Estimates, from a fitted model

Columns: ML-estimated bulk modulus [GPa]; ML-estimated volume per atom [Å³]; ML-estimated thermal conductivity [W/(cm K)]; ML-estimated hardness [GPa]; ML-estimated polycrystalline shear modulus [GPa]
cubic Zr2Yb2O7 (space group Fd-3m), 182 12.61 0.0251 13.9 90
Sc4La2O9, 164 13.01 0.0434 9.4 80
HfBa6Ge4, 33.6 34.5 0.0073 2.10 17
YbCaSi4N7, 181 11.22 0.101 20.3 110
Ag5Te2I, 42.6 25.0 0.00214 0.499 12
MnSn2Se3, 40.5 25.4 0.0086 1.04 20
MnAsSe3, 32.6 23.8 0.0341 1.48 18
ordered ZrSn0.5Si0.5, 121 20.0 0.228 6.4 68
SrMn3O5, 127 11.41 0.0278 8.6 71
HoLuO3, 161 13.66 0.0321 8.3 80
Tm2Ta3C6, 226 12.37 0.197 15.9 140
CrAl2Fe, 130 13.00 0.102 3.45 80
Te2SeO3, 36.5 17.74 0.0179 3.14 18
GaSrBa2N3, 61 21.0 0.0134 4.03 30
hexagonal Cr2NRu (space group P63/mmc), 252 10.68 0.176 9.3 130
tetragonal BeAs2Ni2 (space group I4/mmm), 120 13.16 0.251 4.88 37
GaMn2N, 129 11.72 0.098 4.98 70
TaRb2NaH6O7, 32.1 12.05 0.0081 1.47 16
Bi2CeCu3, 75 20.9 0.061 2.71 32
CaMnAs2O7, 76 12.86 0.0284 4.16 40
MoSnMgO5, 146 11.64 0.055 9.1 69
Rb2Hg3S4 (space group Ibam), 26.4 27.4 0.0056 0.84 12
GaPdSe2 (space group R-3m), 52 21.3 0.0335 2.24 21
GeC (germanium carbide), 198 11.92 5.4 24.4 160